Approximate values from a learned model for real and hypothetical materials:

We ran ML-r²SCAN+rVV10 with HSE06 band edges on the monolayer Bi2Se3/TaN(100) interface (remark: this method failed a lab check) and found that its n-type Schottky barrier is -0.8 eV.
We ran ML-r²SCAN+rVV10 with HSE06 band edges on the monolayer PtSe2/In(101) interface (remark: this method failed a lab check) and found that its n-type Schottky barrier is 0.6 eV.
We ran ML-r²SCAN+rVV10 with HSE06 band edges on the monolayer GaTe/Ga(010) interface (remark: this method failed a lab check) and found that its n-type Schottky barrier is 0.7 eV.
We ran ML-r²SCAN+rVV10 with HSE06 band edges on the monolayer WSi2N4/Ru(10-11) interface (remark: this method failed a lab check) and found that its n-type Schottky barrier is 0.6 eV.
We ran ML-r²SCAN+rVV10 with HSE06 band edges on the monolayer α-In2Se3 (octahedral In down)/NiAl(110) interface (remark: this method failed a lab check) and found that its n-type Schottky barrier is -0.1 eV.
We ran ML-r²SCAN+rVV10 with HSE06 band edges on monolayer GaS on Ag(110) (remark: this method failed a lab check) and found that its n-type Schottky barrier is 0.4 eV.
We ran ML-r²SCAN+rVV10 with HSE06 band edges on the monolayer Bi2Te3/NbN(100) interface (remark: this method failed a lab check) and found that its n-type Schottky barrier is -0.9 eV.
When monolayer PdS2 on Zn(0001) is calculated with ML-r²SCAN+rVV10 with HSE06 band edges (remark: this method failed a lab check), the n-type Schottky barrier is 0.5 eV.
We ran ML-r²SCAN+rVV10 with HSE06 band edges on monolayer antimonene on Ca2N (remark: this method failed a lab check) and found that its n-type Schottky barrier is 0.6 eV.
We ran ML-r²SCAN+rVV10 with HSE06 band edges on the monolayer MoSe2/Ag(111) interface (remark: this method failed a lab check) and found that its n-type Schottky barrier is 0.5 eV.
When the monolayer SnS2/Co(0001) interface is calculated with ML-r²SCAN+rVV10 with HSE06 band edges (remark: this method failed a lab check), the n-type Schottky barrier is 0.4 eV.
When the monolayer SnO/IrTe2 interface is calculated with ML-r²SCAN+rVV10 with HSE06 band edges (remark: this method failed a lab check), the n-type Schottky barrier is 2.3 eV.
When the monolayer BiOCl/Fe(110) interface is calculated with ML-r²SCAN+rVV10 with HSE06 band edges (remark: this method failed a lab check), the n-type Schottky barrier is -0.4 eV.
We ran ML-r²SCAN+rVV10 with HSE06 band edges on the monolayer α-In2Se3 (tetrahedral In down)/Bi(0001) interface (remark: this method failed a lab check) and found that its n-type Schottky barrier is 0.3 eV.
We ran ML-r²SCAN+rVV10 with HSE06 band edges on the monolayer PdS2/Mo(110) interface (remark: this method failed a lab check) and found that its n-type Schottky barrier is 1.1 eV.
We ran ML-r²SCAN+rVV10 with HSE06 band edges on monolayer PdSe2 on Ta(110) (remark: this method failed a lab check) and found that its n-type Schottky barrier is 1.2 eV.
We ran ML-r²SCAN+rVV10 with HSE06 band edges on the monolayer MoSi2N4/Ru(10-10) interface (remark: this method failed a lab check) and found that its n-type Schottky barrier is 0.1 eV.
We ran ML-r²SCAN+rVV10 with HSE06 band edges on the monolayer GaS/Pd(100) interface (remark: this method failed a lab check) and found that its n-type Schottky barrier is 1.1 eV.
We ran ML-r²SCAN+rVV10 with HSE06 band edges on the monolayer PtSe2/TiC(100) interface (remark: this method failed a lab check) and found that its n-type Schottky barrier is 0.7 eV.
We ran ML-r²SCAN+rVV10 with HSE06 band edges on the monolayer MoSSe (Se side down)/Sc(10-10) interface (remark: this method failed a lab check) and found that its n-type Schottky barrier is 0.9 eV.
When the monolayer MoSi2N4/Pt3Sn(111) interface is calculated with ML-r²SCAN+rVV10 with HSE06 band edges (remark: this method failed a lab check), the n-type Schottky barrier is 0.9 eV.
When monolayer phosphorene on Ir(111) is calculated with ML-r²SCAN+rVV10 with HSE06 band edges (remark: this method failed a lab check), the n-type Schottky barrier is 0.4 eV.
We ran ML-r²SCAN+rVV10 with HSE06 band edges on the monolayer PtTe2/Rh(111) interface (remark: this method failed a lab check) and found that its n-type Schottky barrier is 1.1 eV.
When monolayer GaS on AuIn2(111) is calculated with ML-r²SCAN+rVV10 with HSE06 band edges (remark: this method failed a lab check), the n-type Schottky barrier is 0.6 eV.
When the monolayer SnS/CoSi2(111) interface is calculated with ML-r²SCAN+rVV10 with HSE06 band edges (remark: this method failed a lab check), the n-type Schottky barrier is 1.3 eV.
We ran ML-r²SCAN+rVV10 with HSE06 band edges on the monolayer MoTe2/CoSi2(110) interface (remark: this method failed a lab check) and found that its n-type Schottky barrier is 0.6 eV.
When the monolayer SnO/W(110) interface is calculated with ML-r²SCAN+rVV10 with HSE06 band edges (remark: this method failed a lab check), the n-type Schottky barrier is 1.7 eV.
When monolayer PtS2 on Ag(100) is calculated with ML-r²SCAN+rVV10 with HSE06 band edges (remark: this method failed a lab check), the n-type Schottky barrier is 0.8 eV.
When the monolayer SnS/ZrC(100) interface is calculated with ML-r²SCAN+rVV10 with HSE06 band edges (remark: this method failed a lab check), the n-type Schottky barrier is 1.2 eV.
We ran ML-r²SCAN+rVV10 with HSE06 band edges on the monolayer SnS/Td-MoTe2 interface (remark: this method failed a lab check) and found that its n-type Schottky barrier is 1.6 eV.
When the monolayer MoSe2/ZrTe2 interface is calculated with ML-r²SCAN+rVV10 with HSE06 band edges (remark: this method failed a lab check), the n-type Schottky barrier is 1.2 eV.
When the monolayer SnSe/TaC(100) interface is calculated with ML-r²SCAN+rVV10 with HSE06 band edges (remark: this method failed a lab check), the n-type Schottky barrier is 0.4 eV.